1. cubic intermetallic Cr₃In (space group Pm3̄n), (211)-oriented surface: ML-DFT (r2SCAN) tensile surface stress averaged over directions 0.9 N/m